Estimated by a model fitted to DFT

With estimated r2SCAN+rVV10, we obtain for the N-terminated Ta₂N (0001)–Co (0001) interface (remark: this method has passed no lab check, and failed one on pairs that react) an ideal work of separation of 2.9 J/m².
With estimated r2SCAN+rVV10, we obtain for Tm (0001) [P6₃/mmc] on TbVO₄ (100) [I4₁/amd] (remark: this method failed a lab check: work of separation) an ideal work of separation of 2.9 J/m².
Calculations on TaN (10-10) [P-6m2] on Sr₂NI (10-14) [R-3m] with estimated r2SCAN+rVV10 (remark: this method failed a lab check: work of separation) yield an ideal work of separation of 0.7 J/m².
With estimated r2SCAN+rVV10, we obtain for BaNiO₃ (10-10) [P6₃/mmc] on Ba₃MgNb₂O₉ (0001) [P-3m1] an ideal work of separation of 1.6 J/m².
Calculations on R-3m RbLaO2(10-14) on I222 Ag2BaSnSe4(001) with estimated r2SCAN+rVV10 yield an ideal work of separation of 0.5 J/m².
With estimated r2SCAN+rVV10, we obtain for Zr₃AlN (021) [Cmcm] on NaBr (110) [Fm-3m] (remark: this method failed a lab check: work of separation) an ideal work of separation of 0.8 J/m².
Calculations on the MoB (112)–Ce (111) interface with estimated r2SCAN+rVV10 (remark: this method has passed no lab check, and failed one on pairs that react) yield an ideal work of separation of 3.4 J/m².
Calculations on In (110) [I4/mmm] on SrWO₄ (112) [I4₁/a] with estimated r2SCAN+rVV10 (remark: this method failed a lab check: work of separation) yield an ideal work of separation of 0.5 J/m².
Calculations on P213 RhSi(111) on P63/mmc Cr2AlC(0001) with estimated r2SCAN+rVV10 yield an ideal work of separation of 4.5 J/m².
With estimated r2SCAN+rVV10, we obtain for ZrTe (11-20) [P-6m2] on Cu₂ZnGeSe₄ (101) [I-42m] (remark: this method failed a lab check: work of separation) an ideal work of separation of 1.4 J/m².
With estimated r2SCAN+rVV10, we obtain for P-31m Ta2N(0001) on C2/m Sc2Si2O7(110) (remark: this method failed a lab check: work of separation) an ideal work of separation of 1.8 J/m².
With estimated r2SCAN+rVV10, we obtain for Pm-3m TaIr3(100) on P21212 Pd7Se4(010) an ideal work of separation of 3.6 J/m².